Surrogate-model predictions (not calculations).

At the ML-r2SCAN+rVV10 level, amorphous Zn70In15S15 (remark: a learned potential made the glass) shows a density of 5.88 g/cm³.
At the ML-r2SCAN+rVV10 level, SnInGeS glass (atomic ratio Sn:In:Ge:S = 40:19:19:22) (remark: a learned potential made the glass) shows a density of 5.50 g/cm³.
At the ML-r2SCAN+rVV10 level, GeSbTeS glass (atomic ratio Ge:Sb:Te:S = 32:24:35:9) (remark: a learned potential made the glass) shows a density of 5.45 g/cm³.
According to ML-r2SCAN+rVV10, NbSiSeS glass (atomic ratio Nb:Si:Se:S = 31:31:20:18) (remark: a learned potential made the glass) has a density of 4.65 g/cm³.
At the ML-r2SCAN+rVV10 level, amorphous Y46Zr33Ta21 oxide (remark: a learned potential made the glass) shows a density of 6.08 g/cm³.
At the ML-r2SCAN+rVV10 level, P24.1Hf3.3Mg1.2Ti1.2O70.3 glass (remark: a learned potential made the glass) shows a density of 3.10 g/cm³.
According to ML-r2SCAN+rVV10, GeAsSe glass (atomic ratio Ge:As:Se = 25:28:47) (remark: a learned potential made the glass) has a density of 4.46 g/cm³.
According to ML-r2SCAN+rVV10, Ta20.9Sc7.9La2.8O68.4 glass (remark: a learned potential made the glass) has a density of 7.01 g/cm³.
According to ML-r2SCAN+rVV10, amorphous Al64Sc20Hf10Si6 oxide (remark: a learned potential made the glass) has a density of 4.04 g/cm³.
At the ML-r2SCAN+rVV10 level, Sn16.8Ge10.2W4.8O68.3 glass (remark: a learned potential made the glass) shows a density of 5.72 g/cm³.
At the ML-r2SCAN+rVV10 level, GeSeS glass (atomic ratio Ge:Se:S = 3:57:40) (remark: a learned potential made the glass) shows a density of 3.35 g/cm³.
At the ML-DFT (r2SCAN) level, glassy FeGeB (atomic ratio Fe:Ge:B = 68:11:21) (remark: a learned potential made the glass) shows a density of 7.39 g/cm³.
At the ML-r2SCAN+rVV10 level, GeSbPTe glass (atomic ratio Ge:Sb:P:Te = 39:25:4:32) (remark: a learned potential made the glass) shows a density of 5.60 g/cm³.
According to ML-r2SCAN+rVV10, Zr16.4Si8.7La4.7Nb3.7O66.5 glass (remark: a learned potential made the glass) has a density of 4.76 g/cm³.
According to ML-r2SCAN+rVV10, Sn28.2Al3.1In3.1O65.6 glass (remark: a learned potential made the glass) has a density of 6.40 g/cm³.
At the ML-r2SCAN+rVV10 level, amorphous Si76In24 oxynitride with 86% N (remark: a learned potential made the glass) shows a density of 3.96 g/cm³.
According to ML-r2SCAN+rVV10, amorphous La94Al6 oxide (remark: a learned potential made the glass) has a density of 6.09 g/cm³.
At the ML-DFT (r2SCAN) level, glassy NiZr (atomic ratio Ni:Zr = 82:18) (remark: a learned potential made the glass) shows a density of 8.61 g/cm³.
According to ML-r2SCAN+rVV10, amorphous As25Ge10Se28Pb37 (remark: a learned potential made the glass) has a density of 6.64 g/cm³.
According to ML-r2SCAN+rVV10, Y34.7Si7.1O41.9N16.3 glass (remark: a learned potential made the glass) has a density of 4.83 g/cm³.
At the ML-r2SCAN+rVV10 level, Si22.8Zr7.1La4.1O66 glass (remark: a learned potential made the glass) shows a density of 3.42 g/cm³.
At the ML-r2SCAN+rVV10 level, amorphous Si7P17Te49Se27 (remark: a learned potential made the glass) shows a density of 4.67 g/cm³.
According to ML-r2SCAN+rVV10, La30.3Al5.9Hf3.1O60.6 glass (remark: a learned potential made the glass) has a density of 6.17 g/cm³.
At the ML-r2SCAN+rVV10 level, amorphous S50B30Al20 oxide (remark: a learned potential made the glass) shows a density of 2.52 g/cm³.
At the ML-r2SCAN+rVV10 level, Ta27.3B1.7O70.9 glass (remark: a learned potential made the glass) shows a density of 7.23 g/cm³.
At the ML-r2SCAN+rVV10 level, amorphous La84Al16 oxide (remark: a learned potential made the glass) shows a density of 5.89 g/cm³.
At the ML-r2SCAN+rVV10 level, amorphous Al48Hf41Si7La4 oxynitride with 5% N (remark: a learned potential made the glass) shows a density of 6.27 g/cm³.
At the ML-DFT (r2SCAN) level, glassy NiZrP (atomic ratio Ni:Zr:P = 52:22:26) (remark: a learned potential made the glass) shows a density of 7.23 g/cm³.
At the ML-r2SCAN+rVV10 level, AsSbSe glass (atomic ratio As:Sb:Se = 19:39:42) (remark: a learned potential made the glass) shows a density of 5.30 g/cm³.
According to ML-r2SCAN+rVV10, amorphous Al73Mg13Ti14 oxide (remark: a learned potential made the glass) has a density of 3.24 g/cm³.
At the ML-r2SCAN+rVV10 level, AsSe glass (atomic ratio As:Se = 16:84) (remark: a learned potential made the glass) shows a density of 4.27 g/cm³.
At the ML-r2SCAN+rVV10 level, amorphous Si78P15K7 oxide (remark: a learned potential made the glass) shows a density of 2.27 g/cm³.